Surrogate-model predictions

ML-predicted r²SCAN+rVV10 predicts that tetragonal CuAu(110) on top of orthorhombic NiGe(011) has an interfacial work of separation of 2.36 J/m2.
ML-predicted r²SCAN+rVV10 gives cubic HgPo(110) on top of cubic Au(111) an interfacial work of separation of 1.45 J/m2.
ML-predicted r²SCAN+rVV10 predicts that cubic Cu(110) on top of cubic NdHg(111) has an interfacial work of separation of 2.42 J/m2.
ML-predicted r²SCAN+rVV10 predicts that rhombohedral CdCN2(01-12) on top of monoclinic Sb2AsS2(20-1) has an interfacial work of separation of 0.44 J/m2.
ML-predicted r²SCAN+rVV10 gives cubic Mo3Ga(111) on top of orthorhombic ZrGe(001) an interfacial work of separation of 3.53 J/m2.
ML-predicted r²SCAN+rVV10 predicts that P-6m2 MoC(10-11) on Pnma TiSi(110) has an interfacial work of separation of 3.83 J/m2.
ML-predicted r²SCAN+rVV10 predicts that orthorhombic RuB2(100) on top of rhombohedral RbTmO2(10-14) (remark: this method failed a lab check: work of separation) has an interfacial work of separation of 1.13 J/m2.
ML-predicted r²SCAN+rVV10 predicts that hexagonal Ti(10-10) on top of hexagonal Zr2InN(0001) has an interfacial work of separation of 3.93 J/m2.